Estimates for ideal, clean interfaces

## SmSI(0001) on ZnSb(010)
ML-estimated r²SCAN+rVV10 results
work of separation: 0.2 J m⁻²

## Cr(110) on LaMg2(111)
ML-estimated r²SCAN+rVV10 results
work of separation: 2.45 J m⁻²

## VH2(111) on ZrTe5(010)
ML-estimated r²SCAN+rVV10 results
work of separation: 0.51 J m⁻²

## Pnma Co2Si(001) on Pm-3m CoAl(110)
ML-estimated r²SCAN+rVV10 results
work of separation: 3.66 J m⁻²